Output of a DFT surrogate for known or invented materials.

CaScGe₂ (space group Pnma) was studied in ML-r2SCAN meta-GGA, where its mean imaginary part of the interband dielectric function from 800 to 2500 nm equals 17.8.